A machine-learned model estimated all of the following values to approximate the stated functional; they are not calculations or measurements. Some random noise has been added.

Next is the Re–Ta complex (Re_Ge–Ta_Ge) in diamond-cubic germanium, where surrogate hybrid DFT (HSE06) puts the association energy (neutral defects, positive = bound) at about 1.9 eV.
Note on a complex of a missing Si atom and a substitutional Sc impurity at the Ge site in zinc-blende Si₀.₅Ge₀.₅ (#216, long-range-ordered alloy): pair binding energy for neutral pair from neutral constituents (energy released on pairing) with surrogate hybrid DFT (HSE06) is about 2.8 eV.
Surrogate hybrid DFT (HSE06) puts the interstitial trapping energy for an interstitial S atom held at a vacant site bordered by three C in substitutional positions in diamond-cubic Ge (Fd-3m) (remark: all defects neutral) at 3.3 eV.
Surrogate hybrid DFT (HSE06) | the O-Y pair (O_i–Y_Ge) in diamond-cubic germanium (Fd-3m) | binding energy (positive if they attract) (between neutral defects) | about 1.6 eV
The surrogate hybrid DFT (HSE06) data give the E_bind (positive means attraction) for neutral defects for the Tiᵢ-O_Ge complex in diamond-cubic Ge as 3.5 eV.
For the trap binding energy (last interstitial only, all species neutral, positive if trapped) of interstitial Ru bound to a dopant-vacancy complex of composition Sn2V in diamond cubic Si (Fd-3m), surrogate hybrid DFT (HSE06) yields 2.86 eV.
We report the surrogate hybrid DFT (HSE06) pair binding energy (positive means attraction) for neutral pair from neutral constituents for substitutional F on the Ge site neighboring interstitial W (F$_\text{Ge}$–W$_\text{i}$) in zinc-blende Si$_{0.5}$Ge$_{0.5}$ (F$\bar{4}$3m, an ordered alloy) as 2.5 eV.
